# Properties predicted by machine learning for materials that may not exist (not simulated directly)

Calculations on amorphous Zn47Sn27Se26 oxide with ML-r2SCAN meta-GGA (remark: a learned potential made the glass) yield a DC dielectric constant of 12.7.

Calculations on the thallium lanthanum fluoride TlLaF₄ (space group Pnma, orthorhombic) with ML-HSE06 hybrid DFT yield an estimated energy gap of 5.13 eV.

With ML-r2SCAN+rVV10, we obtain for a bilayer of VNi₂Te₃ (remark: this method failed a lab check) a separation work of 0.357 J/m^2.

With ML-r2SCAN meta-GGA, we obtain for the Zn-In-Sn compound Zn₂InSn₂ (space group P4/mbm, tetragonal) (remark: without LO-TO splitting) a highest Γ-point phonon frequency of 175 cm-1.